# Neural-network predictions for real and hypothetical materials (not first-principles results)

Compound & Symmetry & Case & Functional & Remark & Ionization energy [eV] \\
\hline
TiMgGd2O6 (100) & P21/c, #14 & - & ML-r²SCAN & - & 6.1 \\
MgRaF4 (010) & Cmcm, #63 & - & ML-r²SCAN+rVV10 & - & 8.5 \\
In9CsSb8Te2 (001) & I-4m2, #119 & - & ML-r²SCAN & - & 2.1 \\
NaNdTe4 & P4/nbm & (001) surface & ML-r²SCAN+rVV10 & 4f levels left out & 2.3 \\
Au2BaGeS4 (001) & I222, #23 & - & ML-r²SCAN+rVV10 & - & 5.8 \\
NbCuK2Se4 (011) & Fddd, #70 & - & ML-r²SCAN+rVV10 & - & 4.3 \\
SmTl2H5 (101) & Pnma, #62 & - & ML-r²SCAN+rVV10 & 4f levels left out & 4.7 \\
Bi3Cu2GaKI11 (20-1) & C2/m, #12 & - & ML-r²SCAN+rVV10 & - & 5.4 \\